# Properties predicted by machine learning for possibly hypothetical materials (not calculations)

compound; method; remark; valence offset (film less substrate) [eV]
P4/nmm BaHI(001) on Ibam Ba2ZnBi2(010); ML-r²SCAN+rVV10 with HSE06 band edges; -; -3.18
Ia-3 Gd2O3(110) on P4/nmm BaZrN2(001); ML-r²SCAN+rVV10 with HSE06 band edges; 4f levels left out; -2.33
BaSnO3(110) grown on orthorhombic GeO2(010); ML-r²SCAN+rVV10 with HSE06 band edges; -; 1.06
R-3m CdCl2(0001) on C2/m Y2Si2O7(110); ML-r²SCAN+rVV10 with HSE06 band edges; -; -1.18